Estimates, from a fitted model

For each compound: ML-estimated specific electrical resistance [μΩ cm]; ML-estimated fusion temperature [kelvins]; ML-estimated thermal conductivity κ [W m⁻¹ K⁻¹]; ML-estimated Debye temperature [kelvin]; ML-estimated formation enthalpy [eV/atom]
La2.94Ce0.06HfSb5 is 95, 1900, 9, 225, -1.2
Mo0.87Ta0.13 is 6.8, 2800, 120, 428, -0.09
LaGeCl (P213) is 101, 1400, 5.5, 275, -1.7
B2Ir is 42.4, 1800, 39, 423, -0.17
Ce3HfCo6Ge7 is 64, 1600, 10, 340, -0.64
Sr5Al31Co6 is 20.5, 1300, 40, 454, -0.33
HoMg3Ti9NiC8 is 51, 2200, 18, 617, -0.73
Zr3GeC2 is 36.1, 2700, 27, 560, -1.0
C0.5604Ce3InN0.025Zr0.3736 is 188, 1400, 1.2, 201, -0.51
V2Pt is 128, 2000, 12, 376, -0.38
GdGaTc2 (Fm-3m) is 85, 1700, 13, 281, -0.32
TcBi3 is 207, 870, 3.1, 138, 0.08
GdPt3Ge is 110, 1700, 8, 228, -0.9
Hf3GeC2 is 32.6, 2900, 28, 445, -1.0
Ir17S15 is 54, 1700, 30, 303, -0.37
TmIr0.3Os2.7Sn2 is 163, 2000, 4.3, 285, -0.32